Learned estimates of DFT results for known or invented materials.

* orthorhombic RhScO3 (space group Cmcm): ML-r²SCAN, quasi-harmonic to first order r²SCAN orientation-averaged coefficient of linear thermal expansion at 300 K 7.0 ppm/K
* rhombohedral Ga2InAu4 (space group R3m): ML-r²SCAN, quasi-harmonic to first order r²SCAN orientation-averaged coefficient of linear thermal expansion at 300 K 18.3 ppm/K
* orthorhombic GaMn15ScHf3 (space group Pmmm): ML-r²SCAN, quasi-harmonic to first order r²SCAN orientation-averaged coefficient of linear thermal expansion at 300 K 13.4 ppm/K
* rhombohedral ZnSc3C (space group R-3c): ML-r²SCAN αV/3 at 300 K 8.6 ppm/K
* tetragonal CoAlCu2S4 (space group I-4): ML-r²SCAN, quasi-harmonic to first order r²SCAN orientation-averaged coefficient of linear thermal expansion at 300 K 7.6 ppm/K
* orthorhombic Zn3Mg6Cu2Si2 (space group Pmma): ML-r²SCAN, quasi-harmonic to first order r²SCAN orientation-averaged coefficient of linear thermal expansion at 300 K 19.2 ppm/K
* hexagonal Rh2GePt3 (space group P-6m2): ML-r²SCAN αV/3 at 300 K 10.6 ppm/K
* ThZrN2Te (space group P21/m): ML-r²SCAN αV/3 at 300 K 7.0 ppm/K